Estimates, from a fitted model

# ML-estimated volume per atom [Å³]; ML-estimated heat of formation [eV/atom]; ML-estimated thermal conductivity κ [W/(m K)]; ML-estimated Debye temperature [K]
Yb3RuO7, 12.2, -2.89, 2.46, 388
Sr2Mn2CuP2O2, 16.2, -1.62, 2.51, 314
Cs2MnSnO4, 20, -1.91, 1.75, 241
YCo3C3O12, 10.4, -1.77, 3.44, 513
AlSbF6, 13.8, -3.03, 1.85, 305
OH8C3Br3N5 (No. 15), 12.7, -0.17, 1.22, 204
Gd2Se3O12, 14.7, -1.79, 2.48, 298
YbIn2IS4 (No. 123), 26, -1.19, 1.32, 198
BaSrSb2Cu2O, 23, -1.18, 1.86, 229
NaTi2As3O12, 13.3, -2.14, 3.02, 478
N4BI6, 31, 0.22, 1.66, 113
K11O3, 48, -0.75, 37.2, 145
KH3S2O6, 12.7, -1.33, 1.43, 278
Ba7ClF6, 27, -2.98, 17.1, 205
ScBr3 (scandium tribromide), 30, -1.99, 1.70, 165
Mo0.15V0.85, 14.0, -0.05, 32.6, 393
BaP3Pd, 21, -0.81, 9.9, 297
PrCuO3, 11.4, -2.25, 4.65, 431
Rb2CaBr4, 38, -2.21, 1.03, 150
Dy2Sn5Pb, 26, -0.53, 19.9, 173
Ni2CoBS5, 14.9, -0.52, 3.01, 364
Y2Be2MnO7, 10.5, -3.18, 3.97, 638
CoPtSb, 16.2, -0.31, 14.3, 255
Ge0.53Sb2Sn0.47Te4, 31, -0.18, 0.62, 173
Al6Ni21P2, 11.3, -0.45, 16.6, 437
Hf3Ga8, 17.2, -0.45, 33.6, 347
Na4H7O8P (P-1), 10.1, -1.68, 1.33, 425
Mg13N10, 12.0, -0.88, 10.1, 722
SrK2Cr2O8, 15.2, -2.26, 1.88, 319
Mg2(NdO3)(OI)·I2O, 19.7, -2.17, 1.74, 245
Ce2PCl3 (Ibam), 27, -2.39, 1.28, 241
Zr2V2AuO, 15.4, -1.17, 3.98, 307